Surrogate-model predictions

| Formula | Functional | Remark | Work of separation [J/m²] |
|---|---|---|---|
| tetragonal Mn2Au (001) deposited on trigonal ZrTe2 (0001) | ML-r²SCAN+rVV10 | - | 1.3 |
| Fd-3m SrPd2(110) on P-3m1 Pr2O2Se(01-11) | ML-r²SCAN+rVV10 | this method failed a lab check: work of separation | 1.27 |
| orthorhombic Pd2B (010) deposited on hexagonal Ru7B3 (11-20) | ML-r²SCAN+rVV10 | - | 3.88 |
| tetragonal CoPt (101) deposited on monoclinic ScTaO4 (010) | ML-r²SCAN+rVV10 | this method failed a lab check: work of separation | 1.02 |
| P-6m2 TaN(10-10) on I4/mmm La2BiO2(103) | ML-r²SCAN+rVV10 | - | 1.24 |
| tetragonal Ta2Si (112) deposited on orthorhombic CoB (001) | ML-r²SCAN+rVV10 | - | 5.32 |
| P3121 AlPO4(10-10) on Pbcm PbO(100) | ML-r²SCAN+rVV10 | - | 0.26 |
| I4/mcm Mo5Ge3(110) on I4/mmm NbPd3(101) | ML-r²SCAN+rVV10 | - | 4.22 |